Machine-learning estimates (not calculations).

Y5Mg (#123) by ML-DFT (r2SCAN) → plasmonic quality −ε1/ε2 at 633 nm 0.07
VPd6Zn5 (#10) by ML-DFT (r2SCAN) → Young's modulus 150 GPa
SrPd2Al9 (#191) by ML-DFT (r2SCAN) → elastic constant (C44) 45.6 GPa
LaRu4Ge4 (#87) by ML-DFT (r2SCAN) → interband ε2 (1 eV) 26.5